Surrogate-model predictions

| crystal | space group | system | theory | result |
|---|---|---|---|---|
| monoclinic hafnium(IV) oxide | P2$_{1}$/c | zirconium–selenium defect pair (Zr$_\text{Hf}$–Se$_\text{O}$) | ML-estimated DFT-HSE06 | pairing energy ((Se$_\text{O}$-Zr$_\text{Hf}$)$^{-}$ from Se$_\text{O}^{0}$ + Zr$_\text{Hf}^{-}$, > 0 is attractive) 0.3 eV |
| zinc-blende indium monophosphide | F-43m | copper–copper defect pair (Cu$_\text{In}$–Cu$_\text{In}$) | estimated DFT-HSE06 | pairing energy ((Cu$_\text{In}$-Cu$_\text{In}$)$^{-}$ from Cu$_\text{In}^{-}$ + Cu$_\text{In}^{0}$, > 0 is attractive) 0.44 eV |
| zinc-blende Si$_{0.5}$Ge$_{0.5}$ | - | lutetium–boron defect pair (Lu$_\text{Ge}$–B$_\text{Si}$), ordered alloy phase | ML-DFT-HSE06 | pairing energy ((B$_\text{Si}$-Lu$_\text{Ge}$)$^{-}$ from B$_\text{Si}^{-}$ + Lu$_\text{Ge}^{0}$, > 0 is attractive) 0.45 eV |
| zinc-blende GaAs | F-43m | F on As's site next to Sn on Ga's site | ML-estimated DFT-HSE06 | pairing energy (neutral defects, > 0 is attractive) 0.98 eV |